Approximate values from a learned model for real and hypothetical materials:

Formula  Symmetry  Theory  Result
Rb2PtCl3F  #38  ML-r²SCAN+rVV10 shifted to the HSE06 gap  onset of direct absorption at 1 per μm 4.8 eV
Cl2Br  C2  ML-r²SCAN+rVV10  predicted least direct gap with spin-orbit coupling 2.2 eV
C16H14N4O4  #2  ML-r²SCAN with spin–orbit coupling  valence spin splitting 0.0 meV
Ba16Ti6IrTaO32  #2  ML-r²SCANh  density 6.4 g/cm³
Th6Ni5Pt  Cmmm  ML-DFT (r2SCAN)  interband ε2 (2 eV) 23
TiVAl2  #123  ML-DFT (r2SCAN)  states at the Fermi level 0.48 per eV per atom
Fe2IrZn16  #160  ML-DFT (r2SCAN)  formation energy with spin-orbit coupling -0.1 eV/atom
KPd5P2  Immm  ML-DFT (r2SCAN)  Debye temperature 254 K